Estimates for ideal, clean interfaces

## orthorhombic SrNbO3(100) on cubic zinc gallate (110)
ML-r2SCAN+rVV10 results
remark: this method failed a lab check: work of separation
work of separation per unit area: 2.5 J m-2

## fcc rhodium(100) on hcp lutetium(0001)
ML-r2SCAN+rVV10 results
work of separation per unit area: 5.25 J m-2

## rock-salt neodymium monosulfide (100) on rock-salt erbium arsenide (100)
ML-r2SCAN+rVV10 results
work of separation per unit area: 1.75 J m-2

## cubic LaPd3(100) on hexagonal SrAs(10-10)
ML-r2SCAN+rVV10 results
remark: this method failed a lab check: work of separation
work of separation per unit area: 2.17 J m-2

## cubic LaPd3(100) on orthorhombic Sr3Sn2O7(100)
ML-r2SCAN+rVV10 results
remark: this method failed a lab check: work of separation
work of separation per unit area: 1.91 J m-2

## P42/mnm CrO2(100) on I4/mmm SnF4(001)
ML-r2SCAN+rVV10 results
remark: this method failed a lab check: work of separation
work of separation per unit area: 0.8 J m-2

## R-3 Pd20Te7(01-12) on Fm-3m NaCl(100)
ML-r2SCAN+rVV10 results
remark: this method failed a lab check: work of separation
work of separation per unit area: 0.45 J m-2

## B-terminated magnesium diboride (0001)–zinc(0001) interface
ML-r2SCAN+rVV10 results
remark: this method has passed no lab check, and failed one on pairs that react
interface separation energy: 2.81 J m-2

## cubic NbRuSb(110) on orthorhombic calcium titanate (100)
ML-r2SCAN+rVV10 results
work of separation per unit area: 1.55 J m-2

## C15 HfMo2(111) on cubic HoTl(110)
ML-r2SCAN+rVV10 results
work of separation per unit area: 3.39 J m-2

## cubic ruthenium aluminide (100) on bcc niobium(100)
ML-r2SCAN+rVV10 results
work of separation per unit area: 5.91 J m-2

## Fm-3m Au(111) on F-43m GaAs(110)
ML-r2SCAN+rVV10 results
remark: this method failed a lab check: work of separation
work of separation per unit area: 1.16 J m-2

## cubic ZrRu(100) on cubic SiGe(110)
ML-r2SCAN+rVV10 results
remark: this method failed a lab check: work of separation
work of separation per unit area: 4.43 J m-2

## Pm-3n W(110) on Pm-3m Mg3NF3(100)
ML-r2SCAN+rVV10 results
remark: this method failed a lab check: work of separation
work of separation per unit area: 1.69 J m-2

## trigonal barium zincate (10-12) on cubic SnF3(100)
ML-r2SCAN+rVV10 results
work of separation per unit area: 1.53 J m-2

## rhombohedral cadmium chloride (0001) on orthorhombic yttrium orthoaluminate (110)
ML-r2SCAN+rVV10 results
work of separation per unit area: 0.35 J m-2

## In(101) on GaN(11−20) (wurtzite structure)
ML-r2SCAN+rVV10 results
remark: this method failed its lab check
interface separation energy: 1.18 J m-2

## Pnma NdGaO3(110) on Fm-3m PbF2(111)
ML-r2SCAN+rVV10 results
work of separation per unit area: 1.11 J m-2

## orthorhombic chromium monoboride (111) on cubic ceria(111)
ML-r2SCAN+rVV10 results
remark: this method failed a lab check: work of separation
work of separation per unit area: 1.87 J m-2

## orthorhombic Cu2SnTe3(010) on chalcopyrite zinc tin antimonide (110)
ML-r2SCAN+rVV10 results
remark: this method failed a lab check: work of separation
work of separation per unit area: 0.95 J m-2

## Cmcm YGe(001) on Pm-3m HfIr3(100)
ML-r2SCAN+rVV10 results
work of separation per unit area: 4.14 J m-2

## orthorhombic scandium monogermanide (001) on cubic praseodymium nitride (100)
ML-r2SCAN+rVV10 results
remark: this method failed a lab check: work of separation
work of separation per unit area: 1.21 J m-2

## tetragonal germanium dioxide (110) on tetragonal Ba2ZrO4(001)
ML-r2SCAN+rVV10 results
work of separation per unit area: 0.92 J m-2

## magnesium silicon nitride (100)–tantalum(110) interface
ML-r2SCAN+rVV10 results
remark: this method failed its lab check
interface separation energy: 2.73 J m-2

## hexagonal LiPd(0001) on body-centered tetragonal indium(101)
ML-r2SCAN+rVV10 results
work of separation per unit area: 2.28 J m-2

## rock-salt neodymium nitride (100) on orthorhombic tin sesquisulfide (001)
ML-r2SCAN+rVV10 results
work of separation per unit area: 0.88 J m-2

## orthorhombic Ru4Si3(001) on tetragonal PrSF(001)
ML-r2SCAN+rVV10 results
remark: this method failed a lab check: work of separation
work of separation per unit area: 1.5 J m-2

## cubic YPt3(110) on rhombohedral RbTmO2(0001)
ML-r2SCAN+rVV10 results
remark: this method failed a lab check: work of separation
work of separation per unit area: 0.61 J m-2

## B27-TiB(101) on CsCl-type thorium monotelluride (110)
ML-r2SCAN+rVV10 results
work of separation per unit area: 2.46 J m-2

## zinc-blende zinc telluride (110) on tetragonal Cu2ZnSiTe4(110)
ML-r2SCAN+rVV10 results
work of separation per unit area: 0.58 J m-2

## Rh(001) on PtCoO2(11−20) (delafossite structure)
ML-r2SCAN+rVV10 results
remark: this method has passed no lab check, and failed one on pairs that react
interface separation energy: 2.99 J m-2

## Pm-3m Fe4N(100) on Fm-3m Cu(100)
ML-r2SCAN+rVV10 results
work of separation per unit area: 3.42 J m-2